| Formula | Symmetry | System | Theory | Remark | Result |
|---|---|---|---|---|---|
| Pb (100)/1L-BiOBr junction | - | - | ML-r2SCAN+rVV10 | - | unrelaxed work of separation 0.27 J/m² |
| triclinic BaPtCuZn | P-1 | - | ML-DFT-r2SCAN | - | estimated band gap 0.00 eV |
| tetragonal strontium chlorofluoride | P4/nmm | S substituting for F | ML-r2SCAN with HSE06 band edges | further charges may be stable | transition level above valence band (0/-1) 3.18 eV |
| amorphous Si75Zr25 oxynitride with 33% N | - | - | ML-r2SCAN+rVV10 | a learned potential made the glass | formation energy -2.41 eV/atom |
| R-3m RbLuS2(0001) on I222 Ag2BaSnSe4(010) | - | - | ML-r2SCAN+rVV10 | this method failed a lab check | work of separation 0.25 J/m² |
| trigonal SrHf$_{3}$Sc$_{2}$Nb$_{2}$O$_{15}$ | P321 | - | ML-DFT-r2SCAN | - | bulk modulus 135 GPa |
| orthorhombic Al$_{2}$SiO$_{5}$ | Pnma | F substituting for O, optimal growth conditions for forming the defect | ML-r2SCAN with HSE06 band edges | further charges may be stable | formation energy with Fermi level in mid gap 0.34 eV |
| TiN (001) on a SrO-terminated SrTiO$_{3}$ (001) substrate | - | - | ML-r2SCAN+rVV10 with HSE06 band edges | - | electron barrier 0.08 eV |
| amorphous Y0.7Ta0.3O1.54Sn0.17 on GaN | - | - | ML-r2SCAN with hybrid band edges | a learned potential made the glass; this method failed a lab check | electron barrier 1.16 eV |
| Ni$_{3}$Sn$_{4}$/BP (001) Schottky junction | - | - | ML-DFT-r2SCAN | - | interface energy 1.15 J/m² |
| amorphous Ge66Mg24Si10 oxide | - | - | ML-DFT-HSE06 | a learned potential made the glass | estimated gap with tail states 4.59 eV |
| orthorhombic Ag$_{2}$SnTeSe$_{2}$ | Cmc2$_{1}$ | Ni substituting for Sn | ML-DFT-HSE06 | further charges may be stable | transition level above valence band (0/-1) 0.08 eV |
| La2ZnO4 | P21/c | - | ML-HSEsol | - | electronic permittivity 3.98 |
| Ca4Zn3Cu12Ge2Ir | I4mm | - | ML-DFT-r2SCAN | - | plasma frequency 4.04 eV |
| monoclinic Cs$_{4}$Te$_{2}$Se$_{3}$S | Pm | - | ML-r2SCAN+rVV10 | - | bulk modulus 17.4 GPa |
| monoclinic Zr$_{3}$SnO$_{8}$ | Cm | O vacancy migration, ion charge: -2, path: the easiest | ML-HSE06 on a learned potential's paths | - | migration barrier 0.74 eV |
| a-SnAsSbTe (atomic ratio Sn:As:Sb:Te = 22:19:54:5) | - | - | ML-r2SCAN+rVV10 | a learned potential made the glass | formation energy 0.08 eV/atom |
| orthorhombic Sr$_{2}$ReO$_{5}$ (101) | Pnma | from the bulk band edges | ML-DFT-HSE06 | - | ionization potential 3.48 eV |
| TiN | P63/mmc | (10-10) surface | ML-BEEF-vdW, on RPBE's structures | - | adsorption energy of CO by BEEF-vdW -1.18 eV |
| Sr6Cd2P2Te5 | R-3m | neutral Te vacancy, Te-rich | ML-r2SCAN+rVV10 | - | formation energy 4.28 eV |
| amorphous SiO$_{2}$/HfO$_{2}$ with a mixed-oxide dipole layer (50% B, 50% Pr) | - | - | ML-DFT-r2SCAN | a learned potential made the glass; this method failed a lab check; the HfO2 is largely crystalline | threshold shift -0.423 V |
| molybdenum | - | B as a dilute alloying solute | ML-DFT-r2SCAN | - | heat of solution from its element 0.45 eV |
| KH (100) [Fm-3m] covered by Sr$_{2}$Nb$_{2}$O$_{7}$ (010) [Cmc2$_{1}$] | - | - | ML-r2SCAN+rVV10 | this method failed a lab check | work of separation 0.51 J/m² |
| SrGaBiO | R-3m | - | ML-DFT-r2SCAN | - | static dielectric constant 17.7 |
| NiAl (110) on a BaF$_{2}$ (110) substrate | - | - | ML-r2SCAN+rVV10 with HSE06 band edges | - | electron barrier 2.90 eV |
| tetragonal MgZn$_{2}$Ga$_{2}$ | I4/mmm | - | ML-DFT-r2SCAN | - | shear modulus 23.7 GPa |
| monoclinic Nd$_{3}$Mg$_{6}$Zn$_{3}$In$_{3}$Ga$_{2}$ | Pm | - | ML-DFT-r2SCAN | - | plasma frequency 3.12 eV |
| a-Si–Sc–W–O (22.1 at.% Si, 9.2 at.% Sc, 2.7 at.% W and 66 at.% O) | - | - | ML-r2SCAN+rVV10 | a learned potential made the glass | formation energy -3.07 eV/atom |
| Sr3GeO4 | Pmn21 | - | an ML model of a calculation of effective masses (r2SCAN on HSE06's structure, without spin-orbit coupling) | - | mean hole mass 1.38 mₑ |
| a-K–Si–P–O (16.5 at.% K, 15.3 at.% Si, 8.4 at.% P and 59.8 at.% O) | - | - | ML-r2SCAN with HSE06's shift | a learned potential made the glass; this method failed a lab check | estimated Tauc gap 6.30 eV |
| a-Al–Hf–O–N (23 at.% Al, 18 at.% Hf, 36 at.% O and 23 at.% N) | - | - | ML-r2SCAN+rVV10 | a learned potential made the glass | formation energy -2.64 eV/atom |
| rhombohedral lanthana | R-3 | - | ML-DFT-r2SCAN | - | hole mass 4.3 m_e |